# Surrogate-model predictions for known or invented materials (not simulated directly)

* H in Ti at 600 K: ML-r2SCAN meta-GGA free energy of segregation to grain boundaries 0.01 eV
* Sr5Mn2O9 (P4/ncc, tetragonal): ML-r²SCAN+U+rVV10 bulk modulus 116 GPa
* Na3CdBiO (Cmcm, orthorhombic): ML-r²SCAN+rVV10 predicted band gap 0.00 eV
* BaTiAlGaFe3 (R3, rhombohedral): ML-r2SCAN meta-GGA predicted band gap 0.00 eV
* K2TiPoS2 (Cmcm, orthorhombic): ML-r²SCAN+rVV10 mean electron effective mass 0.92 m_e
* CrSi3SeS3O16 (P1, triclinic): ML-r²SCAN+rVV10 predicted band gap 1.32 eV
* ZnGaThN3(101) slab (P2_1, monoclinic): ML-r2SCAN meta-GGA ionization energy 4.20 eV
* B2Ga3(10-10) slab (P-3m1, trigonal): ML-r²SCAN+rVV10 work function 4.33 eV
* Sm3Gd2V5O20 (P-1, triclinic): ML-r2SCAN meta-GGA static dielectric constant 13.2
* Y3InS6 (Pnnm, orthorhombic): ML-r2SCAN meta-GGA hole mass 1.21 m_e
* LiMgPdSn(110) slab (F-43m, cubic): ML-DFT (PBEsol) work function 4.02 eV
* I-doped Mo at 800 K: ML-r2SCAN meta-GGA free energy of segregation to grain boundaries -1.70 eV
* BeAlVO4 (Pnma, orthorhombic): ML-r2SCAN meta-GGA mean linear thermal expansion at 300 K 5.7 ppm/K
* Pt4AlC2 (Cmcm, orthorhombic): ML-r2SCAN meta-GGA phonon-limited resistivity at 300 K 48 μΩ cm
* ZrSiS/ML MoSi2N4 junction: ML-r²SCAN+rVV10 unrelaxed work of separation 0.32 J/m²
* Rb6Ba4Sr3H20 (P2_1/c, monoclinic): ML-HSE06 hybrid DFT predicted band gap 3.60 eV
* amorphous Si52Al38La10 oxide: ML-HSE06 hybrid DFT (remark: a learned potential made the glass) predicted gap with tail states 5.62 eV
* CoNi on an amorphous HfO2 substrate, with 7 interfacial O atoms per nm²: ML-r2SCAN meta-GGA (remark: a learned potential made the glass) unrelaxed work of separation 2.66 J/m²
* Fr4Ni3H10 (Cmce, orthorhombic): ML-r2SCAN meta-GGA static dielectric constant 8.7
* Th4Ge3Si(012) slab (P2_1/m, monoclinic): ML-RPBE adsorption energy of O by RPBE -2.10 eV
* Zr3CrSi3Bi2B4 (R3m, rhombohedral): ML-r2SCAN meta-GGA shear modulus 51 GPa
* scheelite CaWO4 (001) grown on orthorhombic AlInN2 (010) [wurtzite (10-10)]: ML-r²SCAN+rVV10 with HSE06 band edges valence offset (film less substrate) -2.53 eV
* HfIrZn (Cmcm): ML-r2SCAN meta-GGA plasma frequency 4.90 eV
* SrLa2O4 (Fd-3m, cubic), oxygen monovacancy: ML-r²SCAN with HSE06 band edges (remark: further charges may be stable) transition level above valence band (+1/0) 4.14 eV